Rough figures, taken from calculations and perturbed at random

With approximate HSE06, we obtain for nitrogen substituting for oxygen neighboring niobium substituting for hafnium in monoclinic HfO2 (P2_1/c) (remark: the host may rearrange around N_O–Nb_Hf(+4)) a (4+/3+) transition level below the conduction band of 4.51 eV.

Calculations on sulfur hopping between interstitial positions in corundum Al2O3 (R-3c) (q=+2) with approximate HSE06 yield a 3D migration energy barrier Em of 2.23 eV.

Calculations on titanium substituting for silicon neighboring a carbon vacancy in 4H-SiC with approximate HSE06 yield a binding energy Eb (Ti(Si)^× + V(C)′ -> (Ti(Si)-V(C))′, positive = bound) of 2.62 eV.